This document contains no calculations or measurements, only machine-learned estimates of what each named method would give. Some random noise has been added.

According to ML-r2SCAN, the interfacial segregation energy for interstitial W where NbGe₂ meets Ge(110) (remark: an idealized interface) equals -3.4 eV.
For Mo at an interstitial site at the boundary between Si(110) and a film of Mo₃Ga (relaxed from COD 4003990) (remark: an idealized interface), the segregation energy expected from ML-r2SCAN is -2.83 eV.
Result for N on the Si sublattice at the junction of VN (rock salt) and Si(110) (remark: an idealized interface), ML-r2SCAN level, segregation energy per dopant atom: -2.3 eV.
For the defect in diamond cubic silicon made by adding interstitial C to the vacancy-centred S3V cluster, the ML-HSE06 incremental binding energy (separate cluster and interstitial minus the combined complex, all neutral) is 1.5 eV.
Our ML-r2SCAN+rVV10 estimate of the relaxed interfacial work of separation for the Ag(111)-on-SiO₂(001) (α-cristobalite structure) interface carrying C at a coverage of 0.85 ML (remark: this method failed a lab check: a work of adhesion's change between two substrates) is about 0.5 J/m^2.
The value we adopt for the ML-HSE06 Eb for neutral pair from neutral constituents (energy released on pairing) of a vacancy of O next to interstitial Na in ZrSiO4 (I41/amd) is 2.0 eV.
Turning to an interface between Cr and SiGe(110) containing an extra Ta atom between lattice sites (remark: an idealized interface), the ML-r2SCAN segregation energy per atom (most stable interface position minus a position inside the semiconductor) amounts to -2.7 eV.
The ML-HSE06 number for the binding energy (positive if they attract) (between neutral defects) of a defect pair of substitutional manganese and substitutional phosphorus (MnSi–PSi) in diamond cubic silicon (Fd-3m) is about 2.2 eV.
The value we adopt for the ML-r2SCAN interface segregation energy of a single Te atom replacing Si at the Os (hcp)/Si(110) interface (remark: an idealized interface) is -1.44 eV.
Note that the ML-r2SCAN bulk-to-interface transfer energy (dopant energy at the best interface site minus that in the semiconductor) for the Fe_i defect at the Ga (α-gallium)/Si(100) interface (remark: an idealized interface) is about -1.72 eV.
Within ML-HSE06, the binding energy (positive if they attract) (between neutral defects) for Hf on Ge's site next to In on Si's site in zinc-blende SiGe (F-43m, an ordered alloy) comes to about -0.4 eV.
